# Output of a DFT surrogate for real and hypothetical materials

Q: What does ML-r2SCAN+rVV10 with HSE06 band edges give for the Pb (100)–monolayer SnSe interface (remark: this method failed a lab check)?
A: The n-type SBH is 0.65 eV.

Q: What does ML-r2SCAN+rVV10 with HSE06 band edges give for the Mo (110)–monolayer MoSi2N4 interface (remark: this method failed a lab check)?
A: The n-type SBH is -0.05 eV.

Q: What does ML-r2SCAN+rVV10 with HSE06 band edges give for the RhTe2–monolayer ZrS3 interface (remark: this method failed a lab check)?
A: The n-type SBH is 0.48 eV.

Q: What does ML-r2SCAN+rVV10 with HSE06 band edges give for the Td-WTe2–monolayer BiOBr interface (remark: this method failed a lab check)?
A: The n-type SBH is -0.16 eV.

Task: estimate the ML-r2SCAN+rVV10 with HSE06 band edges result for the TiN (110)–monolayer GaTe interface (remark: this method failed a lab check).
Answer: n-type SBH 0.44 eV

Q: What does ML-r2SCAN+rVV10 with HSE06 band edges give for the VSe2–monolayer ZrSe2 interface (remark: this method failed a lab check)?
A: The n-type SBH is 0.36 eV.

Q: What does ML-r2SCAN+rVV10 with HSE06 band edges give for monolayer MoSi2N4 on WSi2(110) (remark: this method failed a lab check)?
A: The n-type SBH is 0.38 eV.

Q: What does ML-r2SCAN+rVV10 with HSE06 band edges give for the NbS2–monolayer MoSe2 interface (remark: this method failed a lab check)?
A: The n-type SBH is 1.76 eV.

Task: estimate the ML-r2SCAN+rVV10 with HSE06 band edges result for the Sb (0001)–monolayer WSSe (Se side down) interface (remark: this method failed a lab check).
Answer: n-type SBH 0.78 eV

Q: What does ML-r2SCAN+rVV10 with HSE06 band edges give for monolayer Bi2Se3 on As(01-12) (remark: this method failed a lab check)?
A: The n-type SBH is -0.67 eV.

Task: estimate the ML-r2SCAN+rVV10 with HSE06 band edges result for the TaN (100)–monolayer WSi2N4 interface (remark: this method failed a lab check).
Answer: n-type SBH 0.09 eV

Task: estimate the ML-r2SCAN+rVV10 with HSE06 band edges result for the Ti (0001)–monolayer MoSe2 interface (remark: this method failed a lab check).
Answer: n-type SBH 0.78 eV